Estimated by a model fitted to DFT

ML-r2SCAN+rVV10 run on hexagonal SrPd₅(0001) on cubic ScPd₃(111) finished: W_sep = 3.55 J m-2
ML-r2SCAN+rVV10 run on cubic HoRh(111) on cubic YPt₃(100) finished: W_sep = 3.96 J m-2
ML-r2SCAN+rVV10 run on trigonal MgBe₂N₂(0001) on rhombohedral B₆As(01-12) finished: W_sep = 2.14 J m-2
ML-r2SCAN+rVV10 run on Pb(111) on HfSi2(101) (C49 structure) (remark: this method has passed no lab check, and failed one on pairs that react) finished: W_sep = 1.32 J m-2
ML-r2SCAN+rVV10 run on hexagonal WSe₂(0001) on rhombohedral Sr₂NBr(10-14) finished: W_sep = 0.48 J m-2
ML-r2SCAN+rVV10 run on cubic NbRh₃(110) on hexagonal Ho(0001) finished: W_sep = 4.58 J m-2
ML-r2SCAN+rVV10 run on cubic Ti₃AlC(111) on hexagonal Cd(0001) finished: W_sep = 2.44 J m-2
ML-r2SCAN+rVV10 run on hexagonal V₂AlC(0001) on cubic Ir₃Ge₇(110) finished: W_sep = 4.13 J m-2
ML-r2SCAN+rVV10 run on cubic LaRu₂(110) on cubic Ir₂P(100) finished: W_sep = 4.44 J m-2
ML-r2SCAN+rVV10 run on cubic LiI(110) on cubic InP(100) finished: W_sep = 0.47 J m-2
ML-r2SCAN+rVV10 run on monoclinic Cu₆Sn₅(100) on cubic Ta(110) finished: W_sep = 3.15 J m-2
ML-r2SCAN+rVV10 run on trigonal Nd₂O₃(0001) on trigonal Cs₂PtC₂(10-10) finished: W_sep = 0.24 J m-2